This document contains no calculations or measurements, only machine-learned estimates of what each named method would give. Some random noise has been added.

Here the interface segregation energy for the H interstitial at an interface site in the YGe/SiGe(001) stack (remark: an idealized interface) is given by ML-predicted r2SCAN as -1.63 eV.
Applied to one B atom in an interstitial position where PtSi meets Ge(110) (remark: an idealized interface), ML-predicted r2SCAN gives the best-site segregation energy (interface minus semiconductor interior) as about -2.3 eV.
The segregation energy (best interface site versus semiconductor bulk, negative values favour pile-up) obtained with ML-predicted r2SCAN for an extra W atom between lattice sites at the plane of contact between Tm and SiGe(001) (remark: an idealized interface) is -2.1 eV.
As for Cl at an interstitial site at the interface of CaSi on Ge(001) (remark: an idealized interface), the segregation energy (dopant energy at the best interface site minus that inside the semiconductor) with ML-predicted r2SCAN comes out at -3.8 eV.
Turning to an interface between Lu3Si5 (AlB2 type with ordered vacancies) and Ge(111) containing N occupying one Ge site (remark: an idealized interface), the ML-predicted r2SCAN segregation energy per dopant atom amounts to -4.0 eV.
Turning to the Bi_Si substitutional defect at the buried interface of amorphous Nb0.9Ti0.1O2.45-covered SiGe(001) (remark: an idealized interface; a learned potential made the glass), the ML-predicted r2SCAN interface segregation energy (referenced to the dopant inside the semiconductor, negative if the best interface site attracts it) amounts to about -1.6 eV.
Applied to a single Be atom replacing Ge sitting between the ZrSi2 film and the Ge(111) surface (remark: an idealized interface), ML-predicted r2SCAN gives the segregation energy per atom (most stable interface position minus a position inside the semiconductor) as -1.2 eV.
Applied to Sb substituting for Ge sitting between the ZrGe2 (C49) film and the Ge(001) surface (remark: an idealized interface), ML-predicted r2SCAN gives the best-site segregation energy (interface minus semiconductor interior) as about -1.3 eV.
Entry for the F interstitial at the interface of Ni on Si(001) (remark: an idealized interface): ML-predicted r2SCAN segregation energy per dopant atom = -1.92 eV.
Q: What is the ML-predicted r2SCAN segregation energy (best interface site versus semiconductor bulk, negative values favour pile-up) for Al substituting for Ge in the interfacial region of IrO2/Ge(001) (remark: an idealized interface)? A: -3.2 eV.
If you need the interfacial segregation energy (energy at the preferred interface site, taking the semiconductor interior as zero) for the Ga_Si substitutional defect placed at the ScSb-on-Si(001) interface (remark: an idealized interface), ML-predicted r2SCAN gives -0.91 eV.
In ML-predicted r2SCAN, the interface segregation energy (referenced to the dopant inside the semiconductor, negative if the best interface site attracts it) associated with one F atom in an interstitial position where NiSi2 meets SiGe(110) (remark: an idealized interface) is -0.43 eV.
